compound  space group  system  theory  remark  result
molybdenum dioxide (MoO₂)  Pnma, No. 62  (100)-oriented surface  ML-r2SCAN+U  -  ionization energy 5.90 eV
glassy Si₀.₉₁Sr₀.₀₉O₁.₂₀₆N₀.₄₆₉  -  -  an ML model of a learned potential  -  dens. 2.71 g/cm^3
TaB₂/H-terminated diamond(111) Schottky contact  -  -  ML-r2SCAN with HSE06 band edges  this method failed a lab check  n-SBH 4.87 eV
L21 Pt₂ScSn(110) surface  -  -  ML-RPBE  -  ΔE_ads(CH₃) at the RPBE level 0.94 eV
Pd(111)/Mg-terminated cubic perovskite-structured KMgF₃(001) stack  -  -  ML-r2SCAN+rVV10 with HSE06 band edges  -  n-SBH 5.28 eV
InPtSe  Cmcm, No. 63  Vac_In⁰, indium chemical potential at its upper limit  ML-r2SCAN+rVV10  -  formation energy E_f 2.24 eV
SrCaIn₄As₄  P3̄m1, No. 164  -  ML-DFT-r2SCAN  -  ΔEf -0.78 eV/atom
HgMgNiF₆  P3̄1c, No. 163  -  ML-r2SCAN+U  -  electron band mass 0.56 m_0
Y₃CuGeSe₇  P6₃, No. 173  Cr_Cu  ML-r2SCAN with HSE06 band edges  further charges may be stable  ε(+/0) − Ev 1.45 eV
CaIn₆Bi  Cmm2, No. 35  -  ML-DFT-PBEsol  -  room-temperature resistivity 37.9 μΩ cm
glassy Ge₄₉Si₁₇Se₃₄  -  -  ML-r2SCAN+rVV10  a learned potential made the glass  E_form -0.04 eV/atom
amorphous Ga67Ge33 oxide  -  -  ML-DFT-r2SCAN  a learned potential made the glass  static relative permittivity 10.2